Machine-learning estimates, not calculations

RuAl(110) on a LiTaO3(11−20) substrate was studied in ML-predicted r²SCAN+rVV10 (remark: this method failed a lab check: a work of adhesion's change between two substrates), where its work of separation W_sep equals 1.95 J/m^2. P42/mnm IrO2(110) on Pm-3m PrMg(100) was studied in ML-predicted r²SCAN+rVV10, where its work of separation W_sep equals 5.3 J/m^2. I-42d AgAlSe2(110) on R-3m RbPrSe2(10-11) was studied in ML-predicted r²SCAN+rVV10, where its work of separation W_sep equals 0.49 J/m^2. Within ML-predicted r²SCAN+rVV10, bcc W(111) on PtSe2(0001) is found to have a work of separation W_sep of 2.2 J/m^2. Within ML-predicted r²SCAN+rVV10, Pt3Si(10-1) on Sm2O2Te(103) (remark: this method failed a lab check: work of separation) is found to have a work of separation W_sep of 1.53 J/m^2. Fm-3m LaTe(100) on Cmcm CsCuO(100) was studied in ML-predicted r²SCAN+rVV10 (remark: this method failed a lab check: work of separation), where its work of separation W_sep equals 0.82 J/m^2. Within ML-predicted r²SCAN+rVV10, Ni(100) on Nb2Se(001) is found to have a work of separation W_sep of 2.54 J/m^2. Within ML-predicted r²SCAN+rVV10, Bi(0001) on MgB2(10-11) is found to have a work of separation W_sep of 0.75 J/m^2.